Approximate values from a learned model.

Formula, Space group, Case, Functional, Formation energy E_f [eV]
Al7Zr18Ru12, "Pmma, orthorhombic", "V_Al⁰, aluminum-rich environment", ML-DFT-PBEsol, 2.54